formula; method; remark; DC dielectric constant
amorphous Al40Si32La28 oxide; ML-r²SCAN; a learned potential made the glass; 11.1
melt-quenched amorphous 64.1SiO2-30.7B2O3-5.2GeO2 (mol%); ML-r²SCAN; a learned potential made the glass; 3.65
melt-quenched amorphous 27Al2O3-51.1GeO2-14.9La2O3-7.1SrO (mol%); ML-r²SCAN; a learned potential made the glass; 11.7
amorphous Si63Nb26Ni11 oxide; ML-r²SCAN; a learned potential made the glass; 6.67
melt-quenched amorphous Si0.82Al0.18O0.605N0.87; ML-r²SCAN; a learned potential made the glass; 7.37
melt-quenched amorphous 78Nb2O5-22Ga2O3 (mol%); ML-r²SCAN; a learned potential made the glass; 18.9
melt-quenched amorphous HfAlMgON (35.1 at.% Hf, 2.4 at.% Al, 2 at.% Mg, 30.3 at.% O and 30.3 at.% N); ML-r²SCAN; a learned potential made the glass; 23.8
melt-quenched amorphous Hf0.91Al0.09O1.757N0.132; ML-r²SCAN; a learned potential made the glass; 19.2